Surrogate-model predictions for materials that may not exist (not simulated directly):

ML-r2SCAN+rVV10 gives amorphous Sb11Te43Sn46 (remark: a learned potential made the glass) an E<sub>form</sub> of -0.05 eV/atom.
ML-DFT-r2SCAN gives GaN(0001) contacted by Hf an energy per unit interface area of -3.62 J m-2.
ML-DFT-r2SCAN gives CaSr3O4 [Pm-3m] a shear modulus of 63 GPa.
ML-r2SCAN+rVV10 with HSE06 band edges gives H at an interstitial site (H<sub>i</sub>) in Ac1 As1 Se1 [Pnma] (in the growth that favours it most) (remark: further charges may be stable) a formation energy ΔE<sub>f</sub> with the Fermi level at the center of the bandgap of 1.27 eV.
ML-DFT-r2SCAN gives In5Ge3 [P-1] an orientation-averaged linear expansion coefficient α(300 K) of 17.9 ×10⁻⁶ K⁻¹.
ML-r2SCAN, quasi-harmonic to first order gives Ag3 Ga1 Mg1 Zn1 [P2<sub>1</sub>/m] a mean linear thermal expansion coefficient at room temperature from r2SCAN of 22.2 ×10⁻⁶ K⁻¹.
ML-r2SCAN+U gives Na3CaFe2(VO4)3 [C2/m] (remark: without LO-TO splitting) a highest Γ-point phonon frequency of 909 cm-1.
an ML model of the study of a defect (r2SCAN, against HSE06's band edges) gives a Te vacancy (V<sub>Te</sub>) in Ga2 Ge1 Te1 [I-42d] (remark: further charges may be stable) an E<sub>f</sub>(defect) at E<sub>F</sub> = (E<sub>V</sub> + E<sub>C</sub>)/2 for the most favorable chemical potentials of 2.35 eV.
ML-DFT-r2SCAN gives As6 Si2 Sn1 Zn3 [P2<sub>1</sub>/m] a static dielectric constant κ of 14.3.
ML-DFT-r2SCAN gives Cu2 Nd1 Si2 [I4/mmm] a shear modulus of 79 GPa.
ML-r2SCAN+rVV10 gives PdCu<sub>3</sub>(111) [Pm-3m] on top of C(100) [Fd-3m] (remark: this method failed a lab check) an interfacial work of separation of 3.60 J m-2.
ML-DFT-r2SCAN gives a (001)-oriented Be5 Ca1 P4 surface [P2/m] (from the bulk band edges) an ionization energy of 4.18 eV.
an ML model of a dielectric-dependent hybrid + spin-orbit coupling gives the KNbO<sub>3</sub>/KTa<sub>x</sub>Nb<sub>1−x</sub>O<sub>3</sub> (x = 0.5) interface, strained to LaLuO<sub>3</sub> (001) (remark: this method failed a lab check) a valence-band offset (first layer minus the second layer) of 0.14 eV.
ML-r2SCAN with HSE06 band edges predicts that β-Ga<sub>2</sub>O<sub>3</sub>(100) contacted by La<sub>2</sub>Sb (remark: this method failed a lab check) has a Schottky barrier Φ<sub>n</sub> of 0.04 eV.
ML-r2SCAN+rVV10 with HSE06 band edges gives the Sr(111)/ScPO<sub>4</sub>(100) interface a Schottky barrier Φ<sub>n</sub> of 1.13 eV.
ML-DD-RSH-CAM predicts that Cl at the O position (Cl<sub>O</sub>) in O7 Si2 Sr1 Zn2 [Cmcm] (remark: further charges may be stable) has a charge-state transition level (−1/0) referenced to the VBM of 6.85 eV.
ML-r2SCAN+U predicts that Li1 Np1 O6 V1 [P-1] has a conduction-band effective mass of 6.3 m₀.
ML-DFT-r2SCAN gives a-Ba-Zr-O (cation ratio Ba:Zr = 71:29) (remark: a learned potential made the glass) a static dielectric constant of 17.4.
ML-DFT-r2SCAN predicts that As4 Hf1 Pd4 V2 [Pm] has an enthalpy of formation of -0.60 eV/atom.
ML-r2SCAN+rVV10 with HSE06 band edges gives monolayer TiS<sub>3</sub> supported on ZrC(100) (remark: this method failed a lab check) a Schottky barrier Φ<sub>n</sub> of 0.17 eV.
ML-r2SCAN+rVV10 gives a-Zr-Ge-La-O (cation ratio Zr:Ge:La = 44:41:15) (remark: a learned potential made the glass) a Young modulus of 97 GPa.
ML-r2SCAN with hybrid band edges gives the Ge<sub>0.7</sub>Sc<sub>0.3</sub>O<sub>1.85</sub>/Si heterojunction (remark: a learned potential made the glass; this method failed a lab check) a conduction-band offset (insulator minus the semiconductor) of 0.77 eV.
ML-DFT-r2SCAN gives the (0001) surface of AlZn6Si3 [R3m] an E<sub>surf</sub> of 0.53 J m-2.
ML-DFT-r2SCAN predicts that a-Se-Ga-Ge (35 at.% Ga and 27 at.% Ge, balance Se) (remark: a learned potential made the glass) has a static dielectric constant of 16.1.
ML-DFT-r2SCAN predicts that GaN(000-1) contacted by RuGa has an energy per unit interface area of 1.79 J m-2.
ML-r2SCAN with HSE06's shift gives a-Hf-Mg-La-O (cation ratio Hf:Mg:La = 86:12:2) (remark: a learned potential made the glass; this method failed a lab check) a predicted optical band gap (Tauc) of 5.54 eV.
ML-DFT-r2SCAN predicts that a (10-10)-oriented Co4 Cu3 surface [P6<sub>3</sub>/m] has an E<sub>vac</sub> − E<sub>F</sub> of 4.65 eV.
ML-HSE06 on a learned potential's paths gives Y<sub>i</sub> diffusion in yttrium oxide (Y<sub>2</sub>O<sub>3</sub>) [Ia-3] (ion charge: 3, path: the easiest) a migration energy of 1.68 eV.
ML-DFT-r2SCAN predicts that a (21-31)-oriented In6 Mo1 O12 surface [R-3] has an ionization energy of 6.87 eV.
ML-r2SCAN with HSE06's shift predicts that a-Sn-Zn-Si-Hf-O (cation ratio Sn:Zn:Si:Hf = 50:18:19:13) (remark: a learned potential made the glass; this method failed a lab check) has a predicted optical band gap (Tauc) of 3.14 eV.
ML-DFT-HSE06 predicts that Cu2 Mg1 S29 Ti23 V1 [R3m] has a predicted band gap E<sub>g</sub> of 0.03 eV.
ML-DFT-r2SCAN predicts that amorphous In8Se54Te38 (remark: a learned potential made the glass) has a static dielectric constant of 24.2.